{"formula": "largely disordered LaNb gate on a-HfO2", "xc": "ML-DFT-r2SCAN", "remark": "a learned potential made the glass", "unrelaxed W_sep [J m-2]": 3.4}
{"formula": "MgLa in contact with Ga2AsSb(001)", "xc": "ML-DFT-r2SCAN", "specific interface energy γi [J m-2]": -2.2}